Surrogate-model predictions

SiC (F-43m), mobile interstitial Mg with charge +2, 3C; ML-r2SCAN; energy barrier for diffusion (excluding formation): 2.43 eV
Hf0.5Zr0.5O2 in hafnia's polar orthorhombic form, with Hf and Zr in alternate (001) planes, single Ti atom replacing Zr and Y on the Zr sublattice side by side; ML-predicted HSE06 (remark: shallow levels aren't counted); ε(+1/0) referenced to the valence band edge: 0.59 eV
sphalerite (ZnS), Al_Zn-Si_Zn pair; estimated HSE06; binding energy with pair and constituents neutral: 0.23 eV
polar orthorhombic HfO2, complex of P substituting for Hf and interstitial Co; ML-HSE06 (remark: shallow levels aren't counted); ε(+2/0) referenced to the valence band edge: 3.87 eV
zircon-type ZrSiO4, Zn on Si's site next to Zn on Zr's site; estimated HSE06 (remark: shallow levels aren't counted); -2/-3 thermodynamic level (from VBM): 2.15 eV
diamond-cubic Ge, C_Ge-Cl_i pair; ML-HSE06; energy lowering upon pairing, C_Ge(0) + Cl_i(0) → C_Ge–Cl_i(0): 0.55 eV
InGaZnO4 (P2/m), one N atom in place of a host O atom paired with substitutional Re on the Zn site at nearest-neighbour distance, an ordered alloy; ML-predicted HSE06 (remark: shallow levels aren't counted); transition level above valence band (+8/+3): 0.2 eV
cubic BAs (F-43m), Cr interstitial in the first coordination shell of Ga substituting for B; ML-HSE06; stabilization energy of the pair in Ga_B(0) + Cr_i(+1) → Ga_B–Cr_i(+1): 0.14 eV